Rough figures, taken from calculations and perturbed at random

formula, system, method, remark, "pairing energy (neutral defects, > 0 is attractive) [eV]"
m-hafnium(IV) oxide, Sr_Hf-Sn_Hf pair, approximate HSE, the host may rearrange around Sn_Hf–Sr_Hf(0); the host may rearrange around Sr_Hf(0), 0.51